Formula  Theory  Remark  Young's modulus E [GPa]
a-Al33.3Ca8.3O58.3  ML-r2SCAN+rVV10  a learned potential made the glass  121
amorphous Co41Fe34P25  ML-r2SCAN  a learned potential made the glass; the modulus is about 15% above a fully relaxed glass's  163
amorphous Fe79Co15Te6  ML-r2SCAN  a learned potential made the glass; the modulus is about 15% above a fully relaxed glass's  130
amorphous Hf89W7As4 oxide  ML-r2SCAN+rVV10  a learned potential made the glass  131
a-Si33.2La8.3O18.2N40.4  ML-r2SCAN+rVV10  a learned potential made the glass  151
a-Hf23Sn10.3O66.7  ML-r2SCAN+rVV10  a learned potential made the glass  142
amorphous Fe73B16Cr5W6  ML-r2SCAN  a learned potential made the glass; the modulus is about 15% above a fully relaxed glass's  167
a-Zr17.9La11.7Al6.9O63.6  ML-r2SCAN+rVV10  a learned potential made the glass  113